Estimates, from a fitted model

Columns: ML-estimated elastic stiffness c_44 [gigapascals]; ML-estimated volume per atom [Å³]; ML-estimated energy of formation [eV/atom]; ML-estimated highest Raman-active frequency [THz]; ML-estimated total thermal conductivity [W/(m K)]
Rh2Se3 = 70, 17.83, -0.46, 8.3, 3.99
Mo3Sb6.44In0.56 = 59, 22.3, -0.10, 8.0, 3.02
potassium silver bromide K3Ag2Br5 = 6.1, 30.9, -1.43, 3.9, 0.68
Cr-Zr compound Cr0.75Zr0.25 = 64, 14.55, -0.01, 9.9, 27.4
In2Ru2O7 = 90, 11.38, -1.49, 21, 5.6
Ga2H = 28, 15.60, 0.02, 37, 25.7
TeF6 [Im-3m] = 4.9, 15.62, -2.05, 22, 2.17
ruthenium carbide Ru2C3 = 170, 9.65, 0.18, 28, 43.2
La6 S12 Te1 = 31, 24.4, -2.03, 11, 1.01
Ti0.8Cr0.2 = 44, 16.25, 0.02, 8.5, 12.3
Yb-Al compound YbAl12 = 42, 18.09, -0.15, 11, 36.8
Al3 As3 Ca2 Cr4 O20 = 65, 11.15, -2.53, 28, 3.46
Mn3 O9 Se1 = 62, 11.00, -1.50, 26, 6.3
Nb-Sn compound Nb5Sn3 = 60, 19.17, -0.27, 8.0, 7.4
titanium manganese tin carbide Ti2Mn3SnC4 = 90, 11.15, -0.39, 22, 13.9
magnesium iron oxide Mg0.81Fe0.19O [Fm-3m] = 120, 9.56, -2.77, 16, 9.0